Provenance: each value below was estimated by a machine-learned model emulating the named method, and none was calculated or measured. Some random noise has been added.

Estimated energy of segregation (dopant at the optimal interface site minus dopant in the semiconductor) for a-TaYO₄ on Si(100) with an interstitial Hf atom at the interface (remark: an idealized interface; a learned potential made the glass) (ML-DFT-r2SCAN): -1.5 eV.
Q: What is the ML-DFT-r2SCAN interfacial dopant segregation energy for interstitial Hf at the interface that Si(100) forms with CuS₂ (remark: an idealized interface)? A: -4.30 eV.
The short answer is that the ML-DFT-r2SCAN bulk-to-interface transfer energy (dopant energy at the best interface site minus that in the semiconductor) for the Al-on-Ge substitution where Ru (hcp) meets Ge(110) (remark: an idealized interface) is about -0.75 eV.
The ML-DFT-r2SCAN result for the interfacial segregation energy of the Na interstitial at the junction of RuZn₃ and Si(100) (remark: an idealized interface) is about -2.08 eV.
The entry for an interface between Y₅Ge₃ and Si(111) containing the Au_i defect (remark: an idealized interface) records the ML-DFT-r2SCAN energy of segregation (dopant at the optimal interface site minus dopant in the semiconductor) as about -2.94 eV.
Result for substitutional Be where Pt (fcc) meets Ge(100) (remark: an idealized interface), ML-DFT-r2SCAN level, interfacial segregation energy: -1.0 eV.
For Sn on a host lattice site at the buried interface of Yb₃Si₅-covered SiGe(100) (remark: an idealized interface), ML-DFT-r2SCAN gives the interfacial dopant segregation energy as -0.2 eV.
With ML-DFT-r2SCAN, the dopant segregation energy for an interface between CaAl₂ and Si(111) containing an extra vanadium atom between lattice sites (remark: an idealized interface) is -1.2 eV.
For the segregation energy (final minus initial energy as the dopant leaves the semiconductor interior for the best interface site) for Se on the Si sublattice at the junction of ZrGe and Si(100) (remark: an idealized interface), the ML-DFT-r2SCAN value is about -3.2 eV.
ML-DFT-r2SCAN puts the segregation energy (dopant energy at the best interface site minus that inside the semiconductor) for the a-B₀.₉Hf₀.₁O₁.₅₅/Si(100) interface with As on the Si sublattice (remark: an idealized interface; a learned potential made the glass) at -0.6 eV.
Estimated best-site segregation energy (interface minus semiconductor interior) for a single Sb atom replacing Si at an interface site in the a-La₀.₆Sc₀.₄O₁.₅/SiGe(100) stack (remark: an idealized interface; a learned potential made the glass) (ML-DFT-r2SCAN): about -0.34 eV.
